{"compound": "NbAlRe2", "space_group": "Fm-3m", "method": "ML-r²SCAN", "E_coh [eV atom⁻¹]": 6.57}
{"compound": "RhPtPdOsZn₂Al₂", "space_group": "No. 160", "method": "ML-r²SCAN", "E_coh [eV atom⁻¹]": 4.86}
{"compound": "Pd₈ZnCaB₂", "space_group": "No. 191", "method": "ML-r²SCAN", "E_coh [eV atom⁻¹]": 4.51}
{"compound": "AgZn₉Mg₄Pr₆", "space_group": "No. 51", "method": "ML-r²SCAN", "E_coh [eV atom⁻¹]": 2.67}
{"compound": "Zn₂PdSr₂P₃", "space_group": "No. 194", "method": "ML-r²SCAN", "E_coh [eV atom⁻¹]": 3.53}
{"compound": "ZnMgSrTe₃O₉", "space_group": "No. 4", "method": "ML-r²SCAN", "E_coh [eV atom⁻¹]": 4.24}
{"compound": "CaSn2P2", "space_group": "P42mc", "method": "ML-r²SCAN", "E_coh [eV atom⁻¹]": 3.56}
{"compound": "Ni₄Mg₂Ca₂H₅Cl₈", "space_group": "No. 139", "method": "ML-r²SCAN", "E_coh [eV atom⁻¹]": 3.48}
{"compound": "Sc8BiSb7Te8", "space_group": "P-1", "method": "ML-r2SCAN+rVV10", "E_coh [eV atom⁻¹]": 4.19}
{"compound": "PdNpZrRbSF₁₀", "space_group": "No. 99", "method": "ML-r2SCAN+rVV10", "E_coh [eV atom⁻¹]": 5.12}
{"compound": "Sr₄Sb₂Se", "space_group": "No. 55", "method": "ML-r2SCAN+rVV10", "E_coh [eV atom⁻¹]": 3.78}
{"compound": "Al₄Cu₃Ca₈S₅", "space_group": "No. 71", "method": "ML-r²SCAN", "E_coh [eV atom⁻¹]": 4.12}
{"compound": "Rb3NaGa4O8", "space_group": "P21/c", "method": "ML-r2SCAN+rVV10", "E_coh [eV atom⁻¹]": 4.42}
{"compound": "Ag₃Au₂La₅", "space_group": "No. 63", "method": "ML-r²SCAN", "E_coh [eV atom⁻¹]": 3.98}
{"compound": "Cu₅NiIn₂", "space_group": "No. 89", "method": "ML-r²SCAN", "E_coh [eV atom⁻¹]": 3.62}
{"compound": "RuMoTa₅I₅", "space_group": "No. 65", "method": "ML-r²SCAN", "E_coh [eV atom⁻¹]": 5.24}